Formula  Space group  Case  Theory  Remark  Result
amorphous SiO2/HfO2 with a mixed-oxide dipole layer (50% Ag, 50% Sm)  -  -  ML-DFT (r2SCAN)  a learned potential made the glass; this method failed a lab check; the HfO2 is largely crystalline  ΔV_T -0.842 V
YMg14Al2V6Cr  P2/m  -  ML-DFT (r2SCAN)  -  incompressibility 57 GPa
Ca3Sn2Si4O14  C2/c  -  ML-r2SCAN+U  without LO-TO splitting  top zone-centre optical mode 1087 cm^-1
TbSF  P4/nmm  N on S's site, in the growth that favours it most  ML-r2SCAN with HSE06 band edges  further charges may be stable  formation energy ΔE_f with the Fermi level at the center of the bandgap 2.29 eV
FeCo(110)/As2S3(010) interface  -  -  ML-r2SCAN+rVV10 with HSE06 band edges  this method failed a lab check  Schottky barrier Φ_n 1.60 eV
Ga6Si5Ag6S23  C2/c  -  ML-r2SCAN+rVV10  -  estimated VBM–CBM gap 1.89 eV
single-layer ZrNCl supported on ZrTe2  -  -  ML-r2SCAN+rVV10 with HSE06 band edges  this method failed a lab check  Schottky barrier Φ_n 0.40 eV
a-Zr–Hf–La–O (18.5 at.% Zr, 12.8 at.% Hf, 2.4 at.% La and 66.3 at.% O)  -  -  ML-DFT (r2SCAN)  a learned potential made the glass  static relative permittivity ε_r 22.3